- In(001) contact to MoSe₂ monolayer: ML-r²SCAN+rVV10 with HSE06 band edges (remark: this method failed a lab check) electron barrier 0.53 eV
- β-Al₀.₇₅Ga₁.₂₅O₃/β-Al₀.₅In₀.₂₅Ga₁.₂₅O₃ interface, pseudomorphic on β-Al₀.₅Ga₁.₅O₃(010): an ML model of a dielectric-dependent hybrid + spin-orbit coupling (remark: this method failed a lab check) hole barrier from the first layer into the second -0.10 eV
- amorphous aluminum oxynitride (N/(N+O) = 0.16): ML-r2SCAN (remark: a learned potential made the glass) estimated gap with tail states 3.29 eV
- Ta₁₅Nb₄C₁₀N₁₂ (#221), neutral nitrogen vacancy defect, N-rich chemical potentials: ML-r²SCAN+rVV10 formation energy 0.20 eV
- Zr₂Ti₃Co₄(001) surface (#14): ML-r2SCAN work function 3.62 eV
- Ba₃CoC₄ (#152): ML-r2SCAN plasma frequency 1.06 eV
- SrY₂Sn₂ (#127): ML-HSE06 estimated band gap 0.00 eV
- Tl₂Al₄Te₉(100) surface (#83): ML-r2SCAN surface energy 0.14 J/m²
- PdGe/GaN(0001) metal-semiconductor junction: ML-r2SCAN interface energy 1.52 J/m²
- Bi₂Pt (#89): ML-optB86b-vdW formation energy -0.17 eV per atom
- AlBiSn₆O₁₆ (#9): ML-r2SCAN estimated band gap 0.95 eV
- ZnCuO(001) surface (#139): ML-r2SCAN surface energy 0.61 J/m²
- α-MgSO₄: ML-r2SCAN electronic permittivity 2.50
- crystalline Al3MnC4 on amorphous ZrO2 with 4.5 O/nm² between them: ML-r2SCAN (remark: a learned potential made the glass; this method failed a lab check) effective work function 3.77 eV
- RhSiSe₄ (#12): ML-r²SCAN+rVV10 formation energy -0.44 eV per atom
- Cs₂PdF₆ (#225), strontium at the cesium position: ML-HSE06 (remark: further charges may be stable) transition level above valence band (+1/0) 3.01 eV
- Ca₅Lu₆Ga₃Si₂B₂ (#6): ML-r2SCAN bulk modulus 52 GPa
- La₂Y₆ScTe₇ (#93): ML-r²SCAN+rVV10 plasma frequency 3.14 eV
- Cmcm NiB(010) on Pnma Sr2Sn(001): ML-r²SCAN+rVV10 with HSE06 band edges (remark: this method failed a lab check) electron barrier 0.51 eV
- C2H8Cl3MgN (P21/c): ML-r²SCAN+rVV10 bulk modulus 17.1 GPa
- Y₃Mg₁₁Ag₂Ge (#12): ML-r2SCAN bulk modulus 50.5 GPa
- Gd6MgGa2Po12O37 (P21/m): ML-r²SCANh electronic permittivity 4.85
- AuIn₂(111) contact to arsenene monolayer: ML-r²SCAN+rVV10 with HSE06 band edges (remark: this method failed a lab check) electron barrier 0.66 eV
- a-Al₀.₀₇Te₀.₁Se₀.₀₆S₀.₇₇: ML-r²SCAN with HSE06's shift (remark: a learned potential made the glass; this method failed a lab check) estimated Tauc gap 1.55 eV
- Fe₀.₇₅Ni₀.₀₈B₀.₁₇ metallic glass: ML-r2SCAN (remark: a learned potential made the glass) formation energy 0.04 eV/atom
- Mn₂(AsO₄)F (#15): ML-r²SCAN+U mean electron effective mass 0.43 electron masses
- NiSi₂(111) contact to GaSe monolayer: ML-r²SCAN+rVV10 unrelaxed work of separation 0.32 J/m²
- Ba₂SiAsS₆ (#11), neutral barium vacancy defect, Ba-rich chemical potentials: ML-r²SCAN+rVV10 formation energy 7.36 eV
- K₂NaTe₁₂As₉ (#12): ML-r2SCAN formation energy -0.23 eV per atom
- Li4Sc3Te4 (Immm): ML-r²SCAN, from the Fermi surface mean plasma frequency 2.44 eV
- copper containing dissolved lithium at 400 kelvin: ML-r2SCAN free energy of segregation to grain boundaries -0.28 eV
- Hf3Zn3Al (Imm2), neutral Al vacancy, Al-rich: ML-r2SCAN formation energy 2.68 eV